Ba(BF4)F (Amm2) by ML-r2SCAN => shear modulus 14.1 GPa
Ga–In–Zn–O glass (25.5 at.% Ga, 10.3 at.% In, 5.3 at.% Zn and 58.9 at.% O) by ML-r2SCAN (remark: a learned potential made the glass) => ε(0) 12.8
CaS(100) on ThSiO₄(100) by ML-r2SCAN+rVV10 with HSE06 band edges => valence band offset ΔEv (positive if lower in ThSiO₄) 2.48 eV
HgMg₂S₃ (Cc), (010) facet by an ML model of the study of adsorption in HSE06+D4 (starting from r2SCAN's structures) => HSE06-D4 adsorption energy of CO -0.55 eV